Predictions of a model fitted to DFT for possibly hypothetical materials

Calculations on Ta4CdCO13 (P1) with ML-r2SCAN yield a hole mass of 4.5 m_e.